Estimates, from a fitted model

Mg₂AsSbO₄.₂S₀.₈ exhibits an ML-estimated E_g of 3.00 eV.

HN₃Sn₂ exhibits an ML-estimated E_g of 2.54 eV.

FeBa₂SO₆ exhibits an ML-estimated E_g of 2.96 eV.

Cd₄As₂Cl₃ (Pa3̄, No. 205) exhibits an ML-estimated E_g of 1.83 eV.